{"compound": "monoclinic SnGa2Ba2", "space_group": "No. 12", "method": "ML-r²SCAN", "optical dielectric constant (imaginary part, 633 nm)": 15.7}
{"compound": "orthorhombic AlZn3Y2", "space_group": "No. 69", "method": "ML-r²SCAN", "optical dielectric constant (imaginary part, 633 nm)": 10.4}
{"compound": "orthorhombic PdB", "space_group": "No. 63", "method": "ML-r²SCAN", "optical dielectric constant (imaginary part, 633 nm)": 14.7}
{"compound": "cubic Zn4Y3Li", "space_group": "No. 229", "method": "ML-r²SCAN", "optical dielectric constant (imaginary part, 633 nm)": 16.0}